| Crystal | Space group | System | Functional | Remark | Result |
|---|---|---|---|---|---|
| KVU2O8 | P21 | - | ML-r2SCAN+U | - | effective hole mass 25.3 mₑ |
| YPdPtAu | #47 | - | ML-r2SCAN meta-GGA | - | estimated band gap 0.00 eV |
| Sb(0001) coating on FeB-type TiSi(210) | - | - | ML-r2SCAN+rVV10 | this method failed a lab check | work of separation 0.86 J m⁻² |
| AgAu5Se3 | #164 | at T = 300 K | ML-r2SCAN+rVV10 | - | monoisotopic lattice thermal conductivity 0.69 W/m-K |
| Ca11Cu12MgSc12Se36 | #44 | - | ML-r2SCAN meta-GGA | - | E_form -1.60 eV atom⁻¹ |
| amorphous Ga0.3As0.13Te0.29Se0.28 | - | - | ML-r2SCAN+rVV10 | a learned potential made the glass | density 5.02 g cm⁻³ |
| Sr2AuAs | #160 | - | ML-r2SCAN+rVV10 | - | shear modulus μ 18.8 GPa |
| Au(111) on YTaO4(010) (M′-fergusonite structure) | - | - | ML-r2SCAN+rVV10 with HSE06 band edges | - | n-type Schottky barrier 1.93 eV |
| Pr(0001)/BiSe2(100) | - | - | ML-r2SCAN+rVV10 | this method failed a lab check | work of separation 2.97 J m⁻² |
| ordered MgBr0.5Cl1.5 | #166 | Li(Mg) defect | ML-r2SCAN+rVV10 with HSE06 band edges | further charges may be stable | ε(0/−) − E_v 1.56 eV |
| Ca2NPdSn4 | #38 | - | ML-r2SCAN meta-GGA | - | shear modulus μ 27.2 GPa |
| AlIn3N4 | P1 | N migration by the vacancy mechanism, charge: -3, path: the easiest | ML-HSE06 on a learned potential's paths | - | migration barrier 1.84 eV |
| Zr15Cu3Rh12W2 | P4mm | - | ML-r2SCAN meta-GGA | - | E_form -0.61 eV atom⁻¹ |
| CaMgAs3 | #119 | (001) surface plane | ML-r2SCAN meta-GGA | - | E_ads(F) from r2SCAN -1.51 eV |
| Cu2Mn3Se4 | #33 | - | ML-r2SCAN meta-GGA | - | r2SCAN electronic dielectric constant 8.1 |
| Ga3BiO6 | #123 | - | ML-r2SCAN meta-GGA | - | r2SCAN electronic dielectric constant 4.65 |
| ferroelectric orthorhombic ZrO2(210) contacted by Os(0001) | - | - | ML-r2SCAN+rVV10 with HSE06 band edges | this method failed a lab check | n-type Schottky barrier 2.17 eV |
| Mn4Ir2GaSi | #38 | - | ML-r2SCAN meta-GGA | - | incompressibility 150 GPa |
| Cs3Sc(PO4)2 | #164 | - | ML-r2SCAN meta-GGA | - | effective hole mass 5.4 mₑ |
| Ca4Sb2O | #139 | Co(Ca) defect | ML-HSE06 hybrid DFT | further charges may be stable | ε(0/−) − E_v 1.05 eV |
| amorphous Sn0.1Ge0.47Sb0.16Te0.27 | - | - | ML-r2SCAN with HSE06's shift | a learned potential made the glass; this method failed a lab check | estimated Tauc gap 0.27 eV |
| AlBN2 | #6 | Si(Al) defect | an ML model of the study of a defect (r2SCAN, against HSE06's band edges) | further charges may be stable | E_form (mid-gap Fermi level, growth conditions favoring the defect) -0.24 eV |
| LiPd3W4 | #166 | - | ML-r2SCAN meta-GGA | - | E_form 0.02 eV atom⁻¹ |
| Pnma Ni2Ge(101) on Pnma MoO3(100) | - | - | ML-r2SCAN+rVV10 with HSE06 band edges | this method failed a lab check | n-type Schottky barrier 0.24 eV |